Machine-learning estimates, not calculations

Task: estimate the ML-r²SCAN+rVV10 result for a P6_3/mmc Re(10-10)/P-3m1 Ge2As2Te5(0001) junction (remark: this method failed a lab check: work of separation).
Answer: work of separation 1.8 J/m²

Q: What does ML-r²SCAN+rVV10 give for a P-6m2 WN(10-10)/Pm-3m TaIr3(100) junction?
A: The work of separation is 3.6 J/m².